Estimates from a network trained on simulations:

[ML-r2SCAN meta-GGA] Mg(OH)2 (magnesium hydroxide) (P-3m1, #164) (remark: without LO-TO splitting): highest Γ-point phonon frequency = 3775 cm⁻¹
[ML-r2SCANh] Ba4CdTeAs4 (Pnma, #62) (remark: without LO-TO splitting): highest Γ-point phonon frequency = 229 cm⁻¹
[ML-r2SCANh] Sr2YGaS2O3 (P6_3, #173) (remark: without LO-TO splitting): highest Γ-point phonon frequency = 679 cm⁻¹
[ML-r2SCANh] K4LiTa5O15 (P1, #1) (remark: without LO-TO splitting): highest Γ-point phonon frequency = 933 cm⁻¹
[ML-r2SCAN meta-GGA] Ca4SbPO (Cmcm, #63) (remark: without LO-TO splitting): highest Γ-point phonon frequency = 438 cm⁻¹
[ML-r2SCAN+U] MgZr2TaO8 (C2/m, #12) (remark: without LO-TO splitting): highest Γ-point phonon frequency = 813 cm⁻¹
[ML-r2SCAN meta-GGA] Sr2Ta2O7 (strontium pyrotantalate) (P-1, #2) (remark: without LO-TO splitting): highest Γ-point phonon frequency = 889 cm⁻¹
[ML-HSEsol] K4HgP2 (R-3m, #166) (remark: without LO-TO splitting): highest Γ-point phonon frequency = 350 cm⁻¹
[ML-HSEsol] Cs2Se (cesium selenide) (Pnma, #62) (remark: without LO-TO splitting): highest Γ-point phonon frequency = 122 cm⁻¹
[ML-r2SCAN meta-GGA] KHg3TaO6 (R-3c, #167) (remark: without LO-TO splitting): highest Γ-point phonon frequency = 782 cm⁻¹
[ML-r2SCAN meta-GGA] Ca8Bi4H2O (I4/mmm) (remark: without LO-TO splitting): highest Γ-point phonon frequency = 964 cm⁻¹
[ML-r2SCAN+U] Rb2Mo3O10 (rubidium trimolybdate) (C2/c, #15) (remark: without LO-TO splitting): highest Γ-point phonon frequency = 976 cm⁻¹
[ML-r2SCAN meta-GGA] ZrC2O6 (P-1, #2) (remark: without LO-TO splitting): highest Γ-point phonon frequency = 1631 cm⁻¹
[ML-r2SCAN+U] Cs2Rb2V2O7 (P1, #1) (remark: without LO-TO splitting): highest Γ-point phonon frequency = 920 cm⁻¹
[ML-r2SCAN meta-GGA] Zn2AlH2 (I4/mmm, #139) (remark: without LO-TO splitting): highest Γ-point phonon frequency = 1390 cm⁻¹
[ML-r2SCAN meta-GGA] Li2CaHf2N4 (C2/c, #15) (remark: without LO-TO splitting): highest Γ-point phonon frequency = 716 cm⁻¹
[ML-r2SCAN meta-GGA] La2MoN4 (P2_1/c, #14) (remark: without LO-TO splitting): highest Γ-point phonon frequency = 889 cm⁻¹
[ML-r2SCAN meta-GGA] SrLa4Zn3N4O4 (P3, #143) (remark: without LO-TO splitting): highest Γ-point phonon frequency = 620 cm⁻¹
[ML-r2SCAN meta-GGA] RbKLiFeF6 (F-43m) (remark: without LO-TO splitting): highest Γ-point phonon frequency = 522 cm⁻¹
[ML-r2SCAN meta-GGA] ordered Ba0.5Sr1.5Si (Pmc2_1, #26) (remark: without LO-TO splitting): highest Γ-point phonon frequency = 219 cm⁻¹
[ML-r2SCAN+U] FeCoIrO6 (P-31c, #163) (remark: without LO-TO splitting): highest Γ-point phonon frequency = 694 cm⁻¹
[ML-r2SCAN+rVV10] Na2AgGdBr6 (R-3, #148) (remark: without LO-TO splitting): highest Γ-point phonon frequency = 197 cm⁻¹
[ML-r2SCAN+rVV10] Ca4BiAsO (I4mm, #107) (remark: without LO-TO splitting): highest Γ-point phonon frequency = 370 cm⁻¹
[ML-r2SCAN meta-GGA] Ta6Mn2Se3S3 (C2/m, #12) (remark: without LO-TO splitting): highest Γ-point phonon frequency = 384 cm⁻¹